Surrogate-model predictions

## hafnon, HfSiO4, nearest-neighbour configuration of Ni at an interstitial site and the Fe-on-Hf substitution
estimated HSE06 results
binding energy (positive if they attract) (Fe_Hf(-1) + Ni_i(0) → Fe_Hf–Ni_i(-1)): 1.34 eV

## alpha-Al2O3 (space group R-3c), 1NN complex of Li substituting for Al with the Al monovacancy
ML-predicted HSE06 results
binding energy (positive if they attract) (between neutral defects): 1.45 eV

## diamond cubic Si, B on Si's site next to Pd on Si's site
ML-HSE06 results
binding energy of the pair in charge state 0: 0.45 eV

## HfZrO4 (space group Pc), one N atom in place of a host O atom in the first coordination shell of interstitial K, an ordered alloy
estimated HSE06 results
binding energy with pair and constituents neutral: 3.85 eV

## monoclinic ZrO2, Si occupying one O site and a single O interstitial side by side
ML-HSE06 results
binding energy (Fermi level at the host's own trapped hole's level): 0.07 eV

## wurtzite AlN, Se_N substitution paired with a H_i interstitial
ML-HSE06 results
neutral complex dissociation energy: 3.84 eV

## rutile SnO2, O on Sn's site next to Se on O's site
ML-HSE06 results
pair binding energy (O_Sn(+1) + Se_O(+1) → O_Sn–Se_O(+2)): 2.89 eV

## 2H-WS2 (space group P63/mmc), N_S-Si_S complex
surrogate HSE06 results
fixed-charge binding energy (q = +1): 0.73 eV

## zinc-blende GaAs (space group F-43m), 1NN complex of the Sr-on-Ga substitution with one Co atom in an interstitial position
ML-estimated HSE06 results
binding energy (positive if they attract) (Fermi level at the conduction band's bottom): 0.5 eV

## wurtzite GaN (space group P63mc), As_Ga-V_N pair
ML-estimated HSE06 results
equilibrium binding energy at mid-gap: -0.22 eV

## m-HfO2, complex of aluminum on the hafnium site and a copper atom at an interstitial site
estimated HSE06 results
reaction energy gain for Al_Hf(-1) + Cu_i(+1) → Al_Hf–Cu_i(0): 1.07 eV

## SiGe, ordered as zinc blende (the real alloy is random), S at a site normally held by Ge in the first coordination shell of In occupying one Ge site
ML-predicted HSE06 results
binding energy associated with In_Ge(-1) + S_Ge(+1) → In_Ge–S_Ge(0): 0.53 eV

## 4H-SiC, nearest-neighbor pair of interstitial H and interstitial Fe
estimated HSE06 results
binding energy (positive if they attract) (Fe_i(+1) + H_i(-1) → Fe_i–H_i(0)): 1.33 eV

## bulk hexagonal BN, complex of substitutional fluorine on the nitrogen sublattice and phosphorus replacing a boron atom
ML-estimated HSE06 results
neutral binding energy: 3.42 eV

## cubic CdTe, interstitial C atom as a nearest neighbour of Zn on the Cd sublattice
ML-estimated HSE06 results
charge-conserving binding energy for Zn_Cd(0) + C_i(+2) → Zn_Cd–C_i(+2): 0.29 eV

## monoclinic Ga2O3, O at an interstitial site adjacent to P on the Ga sublattice
ML-predicted HSE06 results
fixed-charge binding energy (q = 0): 2.4 eV